Estimates, from a fitted model

For each compound: ML-estimated bulk modulus [GPa]; ML-estimated formation enthalpy per atom [eV per atom]; ML-estimated Debye temperature [K]; ML-estimated thermal conductivity λ [W/(m K)]; ML-estimated volume per atom [Å³]
Zr0.7Cl0.3 is 85 -1.06 280 5.0 21.8
La0.95Sc0.05Sb is 62 -1.35 230 2.4 33.7
Fe₃O is 146 -0.54 330 10 11.06
RbAlGe₂O₆ is 77 -2.40 450 3.0 14.04
NdMo₂ is 128 0.08 230 18 20.3
Mn₂BiSbS₈ (space group No. 136) is 43.2 -0.49 250 1.5 21.6
Cu₂Ge is 122 -0.03 320 58 13.33
LaTeO₃F is 61 -2.72 280 1.5 15.71